Estimates, from a fitted model

Columns: ML-estimated phonon thermal conductivity [W/mK]; ML-estimated Debye temperature θ_D [K]
In5CdNa9Se13: 0.83 187
MnSb4Se8: 0.75 174
AlN0.85Mo0.15: 33.4 738
CuAsSeO: 1.46 277
Ag3SiP7: 1.71 326
Cu2Ga0.1Si0.9S3: 2.90 343
HgLi4P2 [R-3m, No. 166]: 1.87 318
Ga2FeO [Im-3]: 4.42 343
SiTe3Mo: 2.48 220
Bi9Sn3In7Te21Se6: 0.460 159
YSi2Au2: 4.41 282
Rb0.06K0.94InTe2: 0.78 150
Ga2Li5As6: 2.19 301
Ru2AlSc: 19.3 412
Sn2NiEu2: 1.81 205
In3Ce5: 2.16 169